Machine-learning estimates for possibly hypothetical materials.

ML-r2SCAN+rVV10 predicts that Ta(110) on Sr-ended SrSnO3(010) (orthorhombic perovskite structure) (remark: this method failed a lab check) has a contact angle of 120 degrees. ML-DFT (r2SCAN) gives Bi$_4$Sr$_4$Mo$_7$O$_{29}$(SO$_3$) (P1) a density of 5.53 g/cm³.